BaMnSe$_{2}$ (No. 3) | ML-r2SCAN+rVV10 | m$_{e}$*: 0.85 m₀
amorphous Na46Mg29Ga13B12 oxide | ML-r2SCAN meta-GGA (remark: a learned potential made the glass) | static relative permittivity: 8.3
crystalline Re$_{3}$Zr/Al$_{2}$O$_{3}$ interface, with 7 interfacial O atoms per nm² | ML-r2SCAN meta-GGA (remark: a learned potential made the glass; this method failed a lab check) | effective work function: 4.44 eV
C$_{18}$H$_{32}$CdN$_{6}$O$_{8}$ (No. 5), Cl substituting for O | ML-r2SCAN+rVV10 with HSE06 band edges (remark: further charges may be stable) | (0/+) charge transition level above the VBM: 3.13 eV
a-Nb$_{0.71}$B$_{0.16}$Bi$_{0.13}$O$_{2.21}$ | ML-r2SCAN meta-GGA (remark: a learned potential made the glass) | static relative permittivity: 21.3
CdInSbTe (No. 160), Se substituting for Sb | ML-r2SCAN+rVV10 with HSE06 band edges (remark: further charges may be stable) | (0/+) charge transition level above the VBM: 0.80 eV
KBiO2 (C2/c), (010) surface | ML-r2SCAN+rVV10 | ionization energy: 3.98 eV
Cr$_{2}$Cd$_{2}$HgF$_{11}$ (No. 164) | ML-r2SCAN+rVV10 | m$_{e}$*: 0.82 m₀
Rb6Ga2O7 (P-1) | ML-r2SCAN meta-GGA | m$_{e}$*: 0.51 m₀
cubic SiC$_{2}$N$_{4}$(100) with a cubic InP(110) overlayer, coincidence cell 2 | ML-r2SCAN+rVV10 with HSE06 band edges | valence-band offset (InP minus SiC$_{2}$N$_{4}$): 1.38 eV
YNi3 on Ga2AsSb(001) | ML-r2SCAN meta-GGA | specific interfacial energy: -0.32 J m-2
InAl$_{2}$P$_{3}$ (No. 9), native P interstitial | ML-r2SCAN with HSE06 band edges (remark: further charges may be stable) | (0/+) charge transition level above the VBM: 1.09 eV
1L-MoTe$_{2}$ on a Mo(100) electrode | ML-r2SCAN+rVV10 | work of adhesion W$_{adh}$ for rigid separation: 2.05 J m-2
Nb$_{3}$MoS$_{6}$ (No. 182), Nb–Mo exchange defect, charge: 0 | ML-r2SCAN meta-GGA | total energy change on exchanging the positions of two nearby atoms: 0.55 eV
KCdBr3 (Pnma), at 300 K | ML-r2SCAN+U+rVV10 | k$_{L}$ (no isotope scattering): 0.71 W/mK
amorphous Ga12As4Se84 | ML-r2SCAN+D3 (remark: a learned potential made the glass) | estimated bandgap energy with band tails omitted: 1.37 eV
TiMoSn (No. 139) | ML-r2SCAN meta-GGA | E$_{form}$: -0.19 eV per atom
Mg$_{2}$Ga$_{5}$ (No. 194) | ML-r2SCAN meta-GGA | E$_{form}$: -0.07 eV per atom
a-B$_{0.74}$C$_{0.26}$ (mass density 2.516 g cm⁻³) | ML-r2SCAN+rVV10 (remark: a learned potential made the glass) | elastic modulus: 396 GPa
LaSn$_{3}$GeP (No. 166) | ML-r2SCAN meta-GGA | E$_{form}$: -0.44 eV per atom
Na$_{2}$MgGaP$_{3}$O$_{11}$ (No. 136) | ML-HSE06 hybrid DFT | high-frequency relative permittivity: 2.50
Ru impurity in Rh at T = 500 K | ML-r2SCAN meta-GGA | grain-boundary segregation free energy ΔG$_{seg}$: -0.10 eV
Rb3TaSe4 (Pnma) | ML-r2SCAN+rVV10 | hole effective mass m$_{p}$*: 2.89 m₀
a-Si$_{0.47}$Y$_{0.28}$Ta$_{0.25}$O$_{1.98}$ | ML-HSE06 hybrid DFT (remark: a learned potential made the glass) | estimated E$_{g}$ (with band tails): 5.21 eV
CaZr$_{2}$TiIn (No. 121) | ML-r2SCAN meta-GGA | estimated VBM–CBM gap: 0.00 eV
tetragonal SnO$_{2}$(100) grown on rhombohedral MoB$_{2}$(10$\bar{1}$4) | ML-r2SCAN+rVV10 (remark: this method failed a lab check) | ideal work of separation (W$_{sep}$): 2.43 J m-2
Cu(001)/thortveitite-type Y$_{2}$Si$_{2}$O$_{7}$(110) interface | ML-r2SCAN+rVV10 with HSE06 band edges | n-SBH: 2.38 eV
1L-BiOBr on a Pb(100) electrode | ML-r2SCAN+rVV10 with HSE06 band edges (remark: this method failed a lab check) | n-SBH: -0.40 eV
amorphous Ge64Al28Sr8 oxide | ML-r2SCAN meta-GGA (remark: a learned potential made the glass) | estimated E$_{g}$ (with band tails): 3.65 eV
Y$_{3}$Nb$_{4}$V$_{2}$Co$_{30}$ (No. 152), (10$\bar{1}$4)-oriented surface | ML-r2SCAN meta-GGA | work function φ: 3.98 eV
Be12SiB6 (Pmm2) | ML-r2SCAN meta-GGA | estimated VBM–CBM gap: 0.00 eV
Li$_{2}$MoCl$_{6}$ (No. 74) | ML-r2SCAN+U+rVV10 | hole effective mass m$_{p}$*: 3.09 m₀